LaGa (Cmcm, orthorhombic) by ML-DFT (r2SCAN) → A_U 0.87
PrRhTi (P-62m, hexagonal) by ML-DFT (r2SCAN) → A_U 0.48
UZrC2 (Pnma, orthorhombic) by ML-DFT (r2SCAN) → A_U 0.072
Ce3Cu2Ge4 (C2/m) by ML-DFT (r2SCAN) → A_U 0.222
Mg10Ga7GeRh2 (P4/mmm) by ML-DFT (r2SCAN) → A_U 1.92
Ni2RuPtAl4 (R-3m, rhombohedral) by ML-DFT (r2SCAN) → A_U 2.04
PuZrC2 (Pnma, orthorhombic) by ML-DFT (r2SCAN) → A_U 0.106
Y2CoInN (P4/mmm, tetragonal) by ML-DFT (r2SCAN) → A_U 0.52
CaTaO3 (P-1) by ML-DFT (r2SCAN) → A_U 0.94
Ca15Sb (P-6m2, hexagonal) by ML-DFT (r2SCAN) → A_U 1.03
Tb2Sc4Te9 (R3m, rhombohedral) by ML-r2SCAN+rVV10 → A_U 0.59
ScCu5Al7 (Imm2) by ML-DFT (r2SCAN) → A_U 0.048
SrNiBC (P4/nmm, tetragonal) by ML-DFT (r2SCAN) → A_U 1.87
Y2Pt8P (Amm2) by ML-DFT (r2SCAN) → A_U 0.31
PH5 (Pnma, orthorhombic) by ML-r2SCAN+rVV10 → A_U 1.27
Fe3Al2Ga2 (Cmmm, orthorhombic) by ML-DFT (r2SCAN) → A_U 0.60